ML-r²SCAN+U predicts that GaCu3Fe4O12 in Im-3 has a phonon free energy Fph(1000 K) of -198 meV atom⁻¹.

ML-r²SCAN+rVV10 gives Si8H8Zn2CoN4 in I4122 a phonon free energy Fph(1000 K) of -70 meV atom⁻¹.